Approximate values from a learned model for materials that may not exist:

[ML-r²SCAN] YPdGa [Imm2]: theoretical density = 7.45 g/cc
[ML-r²SCAN] Y2Sb8Sn [C2/m]: quasi-static Q_LSPR (−ε_1/ε_2) at 633 nm = 0.22
[ML-r²SCAN] K2FeO3(OH)2 [P212121]: transverse acoustic velocity = 2.29 km s⁻¹
[ML-r²SCAN] Ba2Gd2Ge4O13 [C2/c], at 300 K: lattice heat diffusivity = 0.99 mm²/s
[ML-r²SCAN+rVV10] FrTlPbBr6 [P312]: theoretical density = 4.87 g/cc
[ML-r²SCAN] ThTi4B4 [I41/acd]: R(450 nm) = 48.9 %
[ML-r²SCAN] Nb4W3 [R-3m]: longitudinal sound velocity = 4.92 km s⁻¹
[ML-r²SCAN] BaLaCo4Ge2 [P-6m2]: ρ_0λ along the best axis = 13.4 ×10⁻¹⁶ Ω m²